Values estimated by a neural network for real and hypothetical materials (not calculations)

[ML-r²SCAN and r²SCAN+rVV10] rhombohedral AcNa₃S₈Y₂Zr (space group R3): electronic permittivity = 5.2
[ML-DFT-HSE06] BeRe2O8 (space group P-3m1): electronic permittivity = 2.9
[ML-DFT-r2SCAN] V2MgGeTe4 (space group P1): electronic permittivity = 18
[ML-DFT-HSE06] orthorhombic ordered Cd₀.₂₅Zn₀.₇₅Se (space group Amm2): electronic permittivity = 6.1
[ML-DFT-r2SCAN] hexagonal magnesium thioindate (space group P6₃/m): electronic permittivity by r2SCAN = 4.9
[ML-r²SCAN+U and HSE06] tetragonal Ba₂HfMoO₆ (space group I4/mmm): electronic permittivity = 4.9
[ML-DFT-HSE06] SrMnSbF (space group P4/nmm): electronic permittivity = 6.9
[ML-DFT-r2SCAN] monoclinic trizinc diarsenate (space group P2₁/c): electronic permittivity by r2SCAN = 3.2
[ML-DFT-r2SCAN] monoclinic AsGe₂P₃Zn₂ (space group C2): electronic permittivity by r2SCAN = 11
[ML-DFT-r2SCAN] monoclinic AlBeCaNaS₄ (space group Pc): electronic permittivity = 4.2
[ML-DFT-r2SCAN] tetragonal KLiTe₂Zn (space group I4̄m2): electronic permittivity by r2SCAN = 5.6
[ML-DFT-HSE06] RaAg2O4 (space group I41/a): electronic permittivity = 6.0
[ML-DFT-HSE06] triclinic ordered Mg₀.₇₅Zn₀.₂₅Te (space group P1): electronic permittivity = 5.5
[ML-r²SCAN+U+rVV10 and HSE06] triclinic MnTe₄H₄O₄·4H₂O (space group P1̄): electronic permittivity = 3.9
[ML-HSEsol] tetragonal As₄La₂MgSi (space group I4̄2m): electronic permittivity = 11
[ML-DFT-HSE06] orthorhombic Ca₂LaN₄Nb (space group Pmn2₁): electronic permittivity = 5.2